Task: estimate the ML-r²SCAN+rVV10 result for Sr6Si2NH (space group P21/c, No. 14).
Answer: ΔHf -0.61 eV/atom

Q: What does ML-r2SCAN give for Cu2Pt3Pd4 (space group C2/m, No. 12)?
A: The ΔHf is -0.07 eV/atom.

Q: What does ML-r2SCAN give for PdHf3 (space group Pm-3m, No. 221)?
A: The ΔHf is -0.25 eV/atom.

Q: What does ML-HSE06 give for CeSi11N16 (space group Pm, No. 6)?
A: The ΔHf is -1.19 eV/atom.

Task: estimate the ML-r2SCAN result for Cd5SeS4 (space group P3m1).
Answer: ΔHf -0.80 eV/atom

Q: What does ML-r2SCAN give for Al4Ca3Si2 (space group P-62m, No. 189)?
A: The ΔHf is -0.38 eV/atom.

Q: What does ML-HSE06 give for AgPbRbAs2S5 (space group P-1, No. 2)?
A: The ΔHf is -0.48 eV/atom.

Task: estimate the ML-r2SCAN result for BiLaO2Cl2 (space group P-1, No. 2).
Answer: ΔHf -2.47 eV/atom

Task: estimate the ML-r2SCAN result for Al3TlRbCs3S8 (space group C2, No. 5).
Answer: ΔHf -1.33 eV/atom

Q: What does ML-r²SCAN+rVV10 give for C6Cl2F4 (space group P21/c, No. 14)?
A: The ΔHf is -0.63 eV/atom.

Q: What does ML-r²SCANh give for BaSrO4 (space group Amm2, No. 38)?
A: The ΔHf is -2.01 eV/atom.

Task: estimate the ML-r2SCAN result for Hf10Tl2SiHg8Ir (space group R-3m, No. 166).
Answer: ΔHf -0.22 eV/atom

Q: What does ML-r2SCAN give for LuAgTe2 (space group Pmc21, No. 26)?
A: The ΔHf is -0.99 eV/atom.

Task: estimate the ML-r²SCAN+rVV10 result for Cd4SrBa3Cs8P8 (space group P-1, No. 2).
Answer: ΔHf -0.70 eV/atom

Task: estimate the ML-r2SCAN result for La5Mg2Ti3AlIr (space group P4/mmm).
Answer: ΔHf -0.21 eV/atom

Q: What does ML-r2SCAN give for AuAsO3 (space group C2/m, No. 12)?
A: The ΔHf is -0.80 eV/atom.

Q: What does ML-r2SCAN give for Ta4AuPt3Ca2 (space group P-62m, No. 189)?
A: The ΔHf is -0.54 eV/atom.

Task: estimate the ML-r2SCAN result for Cu6Y2CaSr3O13 (space group C2221, No. 20).
Answer: ΔHf -2.14 eV/atom

Task: estimate the ML-r2SCAN result for PdW4C2 (space group Cmcm, No. 63).
Answer: ΔHf 0.04 eV/atom

Task: estimate the ML-r²SCAN+rVV10 result for NbZrTe4 (space group Cmcm, No. 63).
Answer: ΔHf -0.74 eV/atom

Q: What does ML-r²SCAN+rVV10 give for SnRh2Sb (space group Pmc21, No. 26)?
A: The ΔHf is -0.55 eV/atom.

Task: estimate the ML-r²SCAN+U result for CaCoGeCO6 (space group Cc).
Answer: ΔHf -2.02 eV/atom

Q: What does ML-r2SCAN give for UTi6Al8Ga2Si2 (space group Cmmm)?
A: The ΔHf is -0.49 eV/atom.

Task: estimate the ML-r2SCAN result for Cu3Mg5 (space group P4/mmm, No. 123).
Answer: ΔHf -0.04 eV/atom

Q: What does ML-r²SCAN+U give for Mo6ZrFe2Cs2O24 (space group P-1, No. 2)?
A: The ΔHf is -2.16 eV/atom.

Task: estimate the ML-r²SCAN+rVV10 result for In3Te3S (space group Cm).
Answer: ΔHf -0.44 eV/atom

Q: What does ML-r2SCAN give for Zr9BMo3N11 (space group P63mc, No. 186)?
A: The ΔHf is -1.57 eV/atom.

Task: estimate the ML-r2SCAN result for Na3K2Sb5S10 (space group Pm, No. 6).
Answer: ΔHf -0.80 eV/atom

Task: estimate the ML-r2SCAN result for cubic Laves phase Rh2Pu.
Answer: ΔHf -0.65 eV/atom

Task: estimate the ML-r²SCAN+rVV10 result for Zn4Y2RaSe8 (space group R3m, No. 160).
Answer: ΔHf -1.44 eV/atom

Q: What does ML-r²SCAN+rVV10 give for UScLiS4 (space group Imma, No. 74)?
A: The ΔHf is -1.90 eV/atom.

Task: estimate the ML-r2SCAN result for KPrSe2O8 (space group I-42d, No. 122).
Answer: ΔHf -1.65 eV/atom